1. Ra(OH)Cl in Pnma, orthorhombic: ML-r²SCAN widest phonon gap 2735 cm-1
2. CoGaSe2 in I4/mcm: ML-r2SCAN+rVV10 widest phonon gap 11 cm-1
3. Ga4CuTeP2Se2 in P-1, triclinic: ML-r²SCAN widest phonon gap 41 cm-1
4. Ba2Cu(PO4)2 in C2/m, monoclinic: ML-r²SCAN widest phonon gap 255 cm-1
5. FrZnH3 in R-3m, rhombohedral: ML-r²SCAN widest phonon gap 497 cm-1
6. YAl2Pd in Cmcm, orthorhombic: ML-r²SCAN widest phonon gap 28 cm-1
7. Ca2(AsO4)I in Pbcm, orthorhombic: ML-r²SCAN widest phonon gap 283 cm-1
8. CaMg2Zr3Sc3N9 in R3m, rhombohedral: ML-r²SCAN widest phonon gap 0 cm-1
9. YPd2 in Fd-3m, cubic: ML-r²SCAN widest phonon gap 4 cm-1
10. Ca3C24F2 in Cm, monoclinic: ML-r2SCAN+rVV10 widest phonon gap 40 cm-1
11. Y4Bi8Br3ClO16 in P1: ML-r²SCAN widest phonon gap 7 cm-1
12. CaTiMnIn4NiO12 in P-1, triclinic: ML-r²SCAN widest phonon gap 6 cm-1
13. FrTc(SeO4)2 in P-1: ML-r²SCAN widest phonon gap 153 cm-1
14. calcium titanium oxide in R-3, rhombohedral: ML-r²SCAN widest phonon gap 3 cm-1
15. Tl2CdSiS4 in I-42m, tetragonal: ML-r2SCAN+rVV10 widest phonon gap 110 cm-1
16. TlHoO2 in P2_1/c, monoclinic: ML-r²SCAN widest phonon gap 11 cm-1
17. Sr2WO4S in Pbcm, orthorhombic: ML-r²SCAN widest phonon gap 234 cm-1
18. Ti3CdRhO6 in R-3c, rhombohedral: ML-r²SCAN widest phonon gap 14 cm-1
19. ordered CoGe0.75Si0.25 in P2/m, monoclinic: ML-r²SCAN widest phonon gap 9 cm-1
20. CaMnSiS4 in I-4, tetragonal: ML-r²SCAN widest phonon gap 87 cm-1
21. Am2CdSe4 in Fd-3m, cubic: ML-r2SCAN+rVV10 widest phonon gap 9 cm-1
22. AgPaTeO6 in C2/c, monoclinic: ML-r²SCAN widest phonon gap 35 cm-1
23. SeS3 in C2/m, monoclinic: ML-r2SCAN+rVV10 widest phonon gap 96 cm-1
24. InGa3O6 in P-1: ML-r²SCAN widest phonon gap 9 cm-1
25. terbium sesquiselenide in Pnma, orthorhombic: ML-r²SCAN widest phonon gap 0 cm-1
26. Na3Gd3Cu2Hg6O14 in P21: ML-r²SCAN widest phonon gap 26 cm-1
27. Li3Ni2SbO6 in C2/m, monoclinic: ML-r2SCAN+U widest phonon gap 0 cm-1
28. Fe6AlGe in P4/mmm, tetragonal: ML-r²SCAN widest phonon gap 12 cm-1
29. Cr3Ba4 in C2/m, monoclinic: ML-r2SCAN+rVV10 widest phonon gap 40 cm-1
30. ThSn3 in Pm-3m, cubic: ML-r²SCAN widest phonon gap 0 cm-1
31. ZrSb(PS4)3 in R3c: ML-r²SCAN widest phonon gap 86 cm-1
32. CuGa2S4 in I-4, tetragonal: ML-r²SCAN widest phonon gap 43 cm-1